Estimates for ideal, clean interfaces

Task: estimate the surrogate r2SCAN+rVV10 result for a film of tetragonal MoSi2(110) on hexagonal C(0001).
Answer: work of separation 0.49 J/m²

Task: estimate the surrogate r2SCAN+rVV10 result for a film of fcc Au(111) on orthorhombic PtGe(001).
Answer: work of separation 1.97 J/m²

Task: estimate the surrogate r2SCAN+rVV10 result for Fm-3m Cu(111) on Pnma GdScO3(110) (remark: this method failed a lab check: work of separation).
Answer: work of separation 1.1 J/m²

Task: estimate the surrogate r2SCAN+rVV10 result for a film of cubic MgAg(111) on cubic Li2Te(111) (remark: this method failed a lab check: work of separation).
Answer: work of separation 0.99 J/m²